Output of a DFT surrogate.

the (10-10) HgAs4S7 surface (space group P-3m1) was studied in ML-r2SCAN+rVV10, where its γ_surf equals 0.33 J/m2.